Estimated by a model fitted to DFT

{"compound": "α-Ge", "system": "interstitial Mn atom immediately neighbouring Lu on the Ge sublattice", "method": "ML-HSE06", "binding energy (positive if they attract) (Lu_Ge(-1) + Mn_i(+2) → Lu_Ge–Mn_i(+1)) [eV]": 1.05}
{"compound": "InGaZnO4", "space_group": "P2/m", "system": "Sr-on-Zn substitution directly beside one Si atom in place of a host Ga atom, an ordered alloy", "method": "estimated HSE06", "binding energy when E_F lies at the valence band's top [eV]": -0.03}